> what's the room-temperature ML-estimated fundamental band gap of HoSe2.4Te0.6?
0.39 eV
Datasheet — Sb$_4$PbBr$_7$
ML-estimated lattice part of the thermal conductivity ........ 0.450 W m⁻¹ K⁻¹
The ML-estimated electrical resistivity ρ of Ta2CO is 61 μΩ cm (room temperature).
Rb2Cd5P4 is known to have a room-temperature ML-estimated band gap of 1.11 eV.
Summary
TbIn₀.₇₅Al₀.₂₅Ag₂ [Fm3̄m]
ML-estimated lattice constant a: 0.772 nm
By comparison, the ML-estimated bulk modulus of Te3H2O10 is 41.6 gigapascals.
Caption: H$_4$Te$_8$I$_2$SeF$_4$ unit cell. ML-estimated atomic volume: 23 Å³.
The room-temperature ML-estimated volume per atom for HPO$_2$F$_2$ is approximately 12.73 Å^3.
The ML-estimated Debye temperature of Cs4CrRu2SCl13 has a value of 174 K.
CaHo$_2$O$_4$ is characterized by an ML-estimated melting temperature of 2787 K.
Actually the ML-estimated formation enthalpy of BiS$_{0.23}$Se$_{0.77}$I is -0.40 eV/atom.
Lab notebook, p. 12: Rb$_{0.01}$K$_{0.99}$ScTe$_2$ (R-3m), ML-estimated fundamental gap = 2.31 eV
Quick answer: NiSbTe has a room-temperature ML-estimated thermal conductivity of 6.7 W m⁻¹ K⁻¹.
Subject: RbTiP$_{0.7}$As$_{0.3}$O$_5$ ML-estimated fundamental gap
Hi, the value is 3.31 eV.
CaS$_{0.2}$Se$_{0.8}$, ML-estimated fundamental band gap: 3.6 eV (RT)
The ML-estimated Debye θ of NaNi$_2$BAs$_2$H$_2$O$_{10}$ (room temperature) is 522 K.